Estimates for ideal, clean interfaces

With ML-predicted r2SCAN+rVV10, we obtain for a film of cubic RuGe(110) on cubic SrF₂(110) a work of separation of 0.4 J/m².

Calculations on P213 ZrOS(110) on R-3m AgScO2(0001) with ML-predicted r2SCAN+rVV10 yield a work of separation of 1.13 J/m².

With ML-predicted r2SCAN+rVV10, we obtain for a Ce(001)/HfSiO₄(101) stack (remark: this method failed a lab check: a work of adhesion's change between two substrates) a work of separation of 1.92 J/m².

Calculations on a film of 4H-CdBr₂(0001) on CaFe2O4-type SrY₂O₄(100) with ML-predicted r2SCAN+rVV10 yield a work of separation of 0.31 J/m².

With ML-predicted r2SCAN+rVV10, we obtain for Cmcm CrB(021) on P2/c MgWO4(010) (remark: this method failed a lab check: work of separation) a work of separation of 1.82 J/m².

With ML-predicted r2SCAN+rVV10, we obtain for a film of tetragonal Pd₄Se(001) on bcc Cs(110) a work of separation of 1.42 J/m².

Calculations on a film of orthorhombic CaTi₂O₄(010) on body-centered cubic Li(110) with ML-predicted r2SCAN+rVV10 yield a work of separation of 1.74 J/m².

Calculations on a film of t-HfO₂(001) on rhombohedral RbDyO₂(0001) with ML-predicted r2SCAN+rVV10 yield a work of separation of 0.27 J/m².

Calculations on P42/mnm MoO2(101) on Cmcm Y3Ge4(001) with ML-predicted r2SCAN+rVV10 yield a work of separation of 2.28 J/m².

With ML-predicted r2SCAN+rVV10, we obtain for a film of tetragonal MnGa(001) on orthorhombic CrB(021) a work of separation of 5.94 J/m².

Calculations on Fm-3m Au(100) on R-3m Cs2O(10-14) with ML-predicted r2SCAN+rVV10 (remark: this method failed a lab check: work of separation) yield a work of separation of 0.74 J/m².

Calculations on a film of hexagonal Na₃As(0001) on half-Heusler LiAlSi(100) with ML-predicted r2SCAN+rVV10 yield a work of separation of 1.29 J/m².